Surrogate-model predictions

{"compound": "w-AlN", "system": "interstitial Na atom next to a Hf-for-Al substitution (Naᵢ–Hf_Al)", "method": "ML-predicted HSE", "pair binding energy for Hf_Al⁻¹ + Naᵢ⁺¹ -> (Hf_Al-Naᵢ)⁰ (> 0 is attractive) [eV]": 1.3}
{"compound": "rutile TiO₂", "space_group": "P4₂/mnm, #136", "system": "Li-for-Ti substitution next to a Li-for-Ti substitution (LiTi–LiTi)", "method": "estimated HSE", "remark": "shallow levels aren't counted", "(-2/-4) level relative to the valence band maximum [eV]": 1}